Surrogate-model predictions

ML-estimated r2SCAN+rVV10 predicts that P6/mmm ZrB2(0001) on P6/mmm NdGa2(0001) has a work of separation of 4 J/m².